| crystal | symmetry | system | functional | ionization energy [eV] |
|---|---|---|---|---|
| Ca1 Cu1 Se3 Y1 | P21/m, No. 11 | (10-1) face, from the bulk band edges | ML-r2SCAN+rVV10 | 3.71 |
| Bi14 O24 W1 | P1, No. 1 | (100) face, from the bulk band edges | ML-HSE06 hybrid DFT | 5.81 |
| Ba3V2Te8 | R-3m | (01-15) surface, from the bulk band edges | ML-HSE06 hybrid DFT | 4.98 |
| Nb1 O6 V2 | C2, No. 5 | (11-1) face, from the bulk band edges | ML-HSE06 hybrid DFT | 6.58 |
| Ag1 O8 Sc1 Te2 | C2/m, No. 12 | (110) face, from the bulk band edges | ML-r2SCAN meta-GGA | 7.17 |
| Bi2 O5 Sr2 | P21/m, No. 11 | (112) face, from the bulk band edges | ML-r2SCAN meta-GGA | 5.04 |
| HgBe2Te3 | Fdd2 | (010) surface, from the bulk band edges | ML-r2SCAN+rVV10 | 5.24 |
| Sc5Al2In3Ag10Te20 | Pmm2 | (111) surface, from the bulk band edges | ML-HSE06 hybrid DFT | 5.23 |
| Ra6 Rh2 Si9 Sn3 Sr1 | P4bm, No. 100 | (100) face, from the bulk band edges | ML-r2SCAN meta-GGA | 3.28 |
| In2 O3 | Pna21, No. 33 | (210) face, from the bulk band edges | ML-HSE06 hybrid DFT | 7.70 |
| Ba3Sr6H5C13O21F7 | Cmcm, No. 63 | (150) face, from the bulk band edges | ML-HSE06 hybrid DFT | 7.07 |
| C1 Li1 N1 S1 | Cm, No. 8 | (20-3) face, from the bulk band edges | ML-r2SCAN+rVV10 | 6.20 |
| Al1 O4 Sc1 Zn1 | P2/m, No. 10 | (20-1) face, from the bulk band edges | ML-HSE06 hybrid DFT | 7.42 |
| Ge1 S2 | Ibam, No. 72 | (001) face, from the bulk band edges | ML-r2SCAN+rVV10 | 6.46 |
| F1 Fe1 O3 Sr2 | P4/nmm, No. 129 | (100) face, from the bulk band edges | ML-r2SCAN+U | 4.13 |
| Ni7Ga2O10 | P-1 | (10-2) surface, from the bulk band edges | ML-r2SCAN+U | 5.36 |